Estimates, from a fitted model

For each compound: ML-estimated coefficient of linear thermal expansion [10⁻⁶/K]; ML-estimated bulk modulus K [GPa]; ML-estimated enthalpy of formation [eV/atom]; ML-estimated θ_D [kelvins]
La2CoSi2Ge4, 13.4, 93, -0.62, 340
La3CoIn11, 17.0, 60, -0.45, 210
Sr7SiSb2N4, 14.5, 51, -0.99, 260
Cs0.8Rb0.2Br [Fm-3m], 44.2, 14.8, -2.08, 130
Ba3Si3Fe2O12, 7.4, 94, -2.95, 430
Sm0.5Y0.5, 11.6, 39.4, -0.05, 180
aluminum oxybromide, 16.9, 36.7, -2.54, 320
Hf0.99La0.01, 6.1, 109, -0.05, 240